Estimates for ideal, clean interfaces

estimated r2SCAN+rVV10 predicts that FeBO3(0001) with a TiB(101) overlayer (remark: this method failed a lab check: work of separation) has an interface separation energy of 3.65 J/m2.

estimated r2SCAN+rVV10 predicts that I41md NbAs(001) on I4/mmm Pt2Si(101) has an interface separation energy of 4.13 J/m2.

estimated r2SCAN+rVV10 gives Bi2Ir2O7(111) with a Ru7B3(0001) overlayer an interface separation energy of 3.35 J/m2.

estimated r2SCAN+rVV10 gives hexagonal GaN(10-10) with a GdSb(100) overlayer (remark: this method failed a lab check: work of separation) an interface separation energy of 1.56 J/m2.

estimated r2SCAN+rVV10 gives Ca2Pt3O8(0001) with a Zr(0001) overlayer (remark: this method failed a lab check: work of separation) an interface separation energy of 7.03 J/m2.

estimated r2SCAN+rVV10 gives Pm-3m VTc(100) on Fm-3m CaO(100) (remark: this method failed a lab check: work of separation) an interface separation energy of 1.52 J/m2.

estimated r2SCAN+rVV10 predicts that SrO2(001) with a Nb5B6(010) overlayer (remark: this method failed a lab check: work of separation) has an interface separation energy of 5.38 J/m2.

estimated r2SCAN+rVV10 gives P63/mmc Zr(0001) on Pnma LaYO3(100) (remark: this method failed a lab check: work of separation) an interface separation energy of 2.02 J/m2.

estimated r2SCAN+rVV10 gives La(111)/orthorhombic perovskite-type NaTaO3(120) (remark: this method failed a lab check: a work of adhesion's change between two substrates) a work of interfacial separation per unit area of 1.71 J/m2.

estimated r2SCAN+rVV10 predicts that GaF3(11-20) with a tetragonal ZrO2(100) overlayer has an interface separation energy of 0.85 J/m2.

estimated r2SCAN+rVV10 gives Pm-3m Cu3Au(110) on R32 Ni3S2(10-11) an interface separation energy of 1.93 J/m2.

estimated r2SCAN+rVV10 predicts that ThGe(100) with a LaGa2(10-12) overlayer has an interface separation energy of 1.74 J/m2.